Estimates, from a fitted model

Columns: ML-estimated bandgap [electron-volts]; ML-estimated enthalpy of formation [eV/atom]; ML-estimated bulk modulus B [gigapascals]
Tb6MgSi1.97Sn0.03Se14 2.02, -1.6, 62
Bi1.4Sc0.6Te3 (bismuth scandium telluride) 0.29, -0.52, 37.0
Mn3Te3SO12 3.72, -1.6, 54
ScCuSeO 2.07, -2.1, 94
LaBiSe3 0.43, -1.3, 53
Ga0.9989Zr0.0011N (gallium zirconium nitride) 3.38, -0.75, 204
Cu3Cd2Ga0.3In2.7S8 1.68, -0.65, 65
RbGaSe2 (rubidium gallium selenide) 2.71, -1.1, 23.8
Ge0.01In0.99Ga0.01As0.99 0.46, -0.28, 59
CsGa(CN)4 6.54, 0.00, 12.0
Ag3SF 1.26, -0.51, 62
Rb2Li4Te3 (rubidium lithium telluride) (space group C2/m) 3.11, -1.2, 20.1
La4Cu6MnSe10 1.34, -1.3, 69
Na3Nb2AsSe11 1.52, -0.72, 23.1
Tl2ScAlSe4 (thallium scandium aluminum selenide) 1.48, -1.1, 32.2
LiRb3Te4V 1.35, -1.0, 13.4